TaO<sub>2</sub>(110) on top of UO<sub>2</sub>F<sub>2</sub>(0001) / ML-r²SCAN+rVV10 with HSE06 band edges (remark: this method failed a lab check) / electron barrier: 0.78 eV
a-AlSiScO<sub>x</sub> (Al:Si:Sc = 46:42:12) / an ML model of a learned potential / density: 2.64 g/cm³
CFe<sub>2</sub>Sn in R3m, No. 160 / ML-DFT (r2SCAN) / formation energy: 0.18 eV/atom
Hf<sub>2</sub>MgPd<sub>3</sub> in P-3m1, No. 164, Pd and Mg on each other's sites, charge: 0 / ML-DFT (r2SCAN) / energy to exchange two nearby atoms: 0.91 eV
Co2FeSn in Fm-3m / ML-DFT (r2SCAN) / plasma frequency: 6.06 eV
CdGaF<sub>5</sub>·7H<sub>2</sub>O in P-1, No. 2 / ML-r²SCAN+rVV10 / formation energy: -1.51 eV/atom
B<sub>2</sub>Ru in Pnma, No. 62 / ML-DFT (r2SCAN) / static dielectric constant: 41.8
CuSn<sub>2</sub>Y in P4/nmm, No. 129, (001) surface plane / ML-DFT (PBEsol) / work function: 4.53 eV
Sn<sub>4</sub>PH<sub>8</sub>IrC<sub>8</sub>O<sub>14</sub> in P2<sub>1</sub>/c, No. 14 / ML-DFT (r2SCAN) / predicted band gap: 2.70 eV
SrSiO<sub>3</sub>(10-1) on AlInN<sub>2</sub>(110) [wurtzite (10-10)] / ML-r²SCAN+rVV10 (remark: this method failed a lab check) / work of separation: 1.23 J/m²
a-Zn-In-Ga-O (cation ratio Zn:In:Ga = 57:31:12) / ML-DFT (r2SCAN) (remark: a learned potential made the glass) / static dielectric constant: 13.8
CrSeTe in Imma, No. 74 / ML-DFT (PBEsol) / shear modulus: 20.5 GPa
Bi<sub>4</sub>Pr<sub>5</sub>Te in I4<sub>1</sub>/a, No. 88 / ML-DFT (r2SCAN) / resistivity at 300 K: 30.2 μΩ cm
interface of GaN with Mg<sub>x</sub>Zn<sub>1−x</sub>O (x = 0.25), strained to AlN (0001) / ML-HSE06+SOC (remark: this method failed a lab check) / hole barrier from the first layer into the second: 0.14 eV
Si(100) covered by PrBr<sub>3</sub>(10-11) / ML-r²SCAN+rVV10 with HSE06 band edges (remark: 4f levels left out) / valence offset (film less substrate): -2.38 eV
monolayer GeS on Cd(10-10) / ML-r²SCAN+rVV10 / unrelaxed work of separation: 0.50 J/m²
BiSc3Te6 in R-3m, Te migration by the interstitial mechanism, path: the easiest / ML-HSE06 on a learned potential's paths / migration barrier: 0.43 eV
Zn2Co2Al in Immm / ML-DFT (r2SCAN) / predicted band gap: 0.00 eV
a-SrGaO<sub>x</sub> (Sr:Ga = 66:34) / ML-hybrid DFT (HSE06) (remark: a learned potential made the glass) / predicted gap with tail states: 4.15 eV
CoF<sub>4</sub>Mg in C2/c, No. 15, point defect V<sub>F</sub><sup>×</sup>, F-rich chemical potentials / ML-r²SCAN+U / formation energy: 6.09 eV
Cu<sub>6</sub>NbSe<sub>8</sub>Ta in F-43m, No. 216, point defect H<sub>i</sub> / ML-r²SCAN with HSE06 band edges (remark: further charges may be stable) / transition level above valence band (+1/0): 1.00 eV
ZrRh<sub>3</sub>/Si(111) Schottky junction, with interfacial Se / ML-r²SCAN with HSE06 band edges (remark: this method failed a lab check) / electron barrier: 0.52 eV
Cu<sub>2</sub>As/Ga<sub>2</sub>AsP(001) Schottky junction / ML-DFT (r2SCAN) / interface energy: 0.55 J/m²
amorphous SiO2/HfO2 with an oxide layer of Tm, at 10.9×10¹⁴ cations/cm² / ML-DFT (r2SCAN) (remark: a learned potential made the glass; this method failed a lab check; the HfO2 is largely crystalline) / threshold shift: -0.244 V